Machine-learning estimates, not calculations

rhombohedral perovskite CsGeI₃(112̄0) covered by orthorhombic LaLuO₃(100) / ML-predicted r2SCAN+rVV10 / work of separation (WoS) 0.45 J/m²